- C4H8I2NpO3 (C2/c): ML-r2SCAN+rVV10 shifted to the HSE06 gap onset of direct absorption at 10 per μm 2.91 eV
- GaF3 (Pm-3m): ML-r²SCAN Young's modulus 159 GPa
- C22H30CdO10 (P-1): ML-r2SCAN+rVV10 shifted to the HSE06 gap onset of direct absorption at 10 per μm 4.30 eV
- P-4m2 AlInAs2(001) [zincblende (100)] on I4/mmm NbPd3(001): ML-r2SCAN+rVV10 shortest distance across 2.48 Å
- Cu10Ni2Pd3Pt9 (Pc): ML-r²SCAN magnetisation 0.127 T
- CoIr2Al4 (P4/mmm): ML-r²SCAN reflectance (633 nm) 57.4 %
- CaTmPO (Pmmn), neutral missing O atom: ML-r²SCAN (remark: 4f moments left out) change of the net moment by a vacancy 0.011 μB
- Ba6Ga5W2N13(111) surface (Pbam): ML-r²SCAN filled surface states above valence top 0.198 eV